Rough figures, taken from calculations and perturbed at random

approximate HSE06 gives a complex of the N interstitial and an interstitial H atom at nearest-neighbour separation in hexagonal GaN a pair binding energy at total charge 0 of 2.77 eV.

approximate HSE06 gives the nearest-neighbour pair of the Hf_Al substitutional defect and Ca on the Al sublattice in α-Al2O3 [R-3c] a binding energy (positive if they attract) (Ca_Al(+1) + Hf_Al(+1) → Ca_Al–Hf_Al(+2)) of 0.23 eV.